Surrogate-model predictions

formula; method; remark; work of separation [J/m2]
NaLuS2(0001)/TiS3(001) stack; ML-predicted r2SCAN+rVV10; -; 0.36
BiS2(10-1)/BaZrN2(001) stack; ML-predicted r2SCAN+rVV10; -; 1.19
Cr3Si(111)/bcc W(100) stack; ML-predicted r2SCAN+rVV10; -; 6.12
CaF2(111)/hexagonal ZnS(0001)B stack; ML-predicted r2SCAN+rVV10; -; 0.38
Fm-3m HfN(100) on Fm-3m KH(100); ML-predicted r2SCAN+rVV10; this method failed a lab check: work of separation; 0.71
Li3P(10-10)/SrCuAs(10-12) stack; ML-predicted r2SCAN+rVV10; -; 0.77
Co2FeAl(100)/Cu3Al(001) stack; ML-predicted r2SCAN+rVV10; -; 3.46
Ba(110)/Ta-terminated TaN(0001) (tungsten carbide structure); ML-predicted r2SCAN+rVV10; this method has passed no lab check, and failed one on pairs that react; 2.17